{"formula": "Rb3MoO3F3", "sg": "R3, #146", "case": "(10-14) surface", "xc": "ML-r²SCAN", "E_surf [J/m2]": 0.3}
{"formula": "Sc2CdTe4", "sg": "Fd-3m, #227", "case": "(111) surface", "xc": "ML-r²SCAN+rVV10", "E_surf [J/m2]": 0.6}